These calculated values have been blurred a little, so none is exact

HfSiO4 (space group I41/amd), interstitially diffusing N carrying total charge +3, zircon-type / approximate r2SCAN / migration barrier (in all three dimensions): 2.4 eV
bcc W, vacancy-mediated Ni_W (V_W partner) / approximate r2SCAN / activation energy for migration (in all three dimensions): 1.31 eV
TiN (space group Fm-3m), N-site C with an adjacent N vacancy, rock-salt / approximate r2SCAN / kinetic barrier to long-range diffusion (in all three dimensions): 4.57 eV
GaN (space group P63mc), interstitial Ti diffusion, wurtzite, charge +3, unpaired electrons: 1 / approximate HSE06 / migration barrier (within the (0 0 1) plane): 1.71 eV
ZrSiO4 (space group I41/amd), interstitial tin diffusion, zircon-type, charge 0 / approximate r2SCAN / migration enthalpy (along [0 0 1]): 0.23 eV
Ge (space group Fd-3m), B_Ge–V_Ge complex carrying total charge -1, diamond-cubic / approximate HSE06 (remark: At the lowest form or the saddle a carrier is only weakly bound, and spreads over much of the supercell) / long-range migration barrier (in all three dimensions): 2.15 eV
La2O3, +2 state of Mo(i), hexagonal / approximate r2SCAN (remark: The lowest form's or the saddle's largest moves, in the smaller cell and then in HSE06, add up to over 0.8 Å, so HSE06's value is less sure; If the spin changes on the way, to 2 unpaired electrons, the barrier in r2SCAN could be as low as 2.43 eV; If the spin changes on the way, to 2 unpaired electrons, the barrier in HSE06 could be as low as 2.43 eV) / migration barrier (within the (0 0 1) plane): 3.1 eV
SiGe, interstitial Au, q = -1, ordered zinc-blende / approximate r2SCAN / migration enthalpy (in all three dimensions): 0.59 eV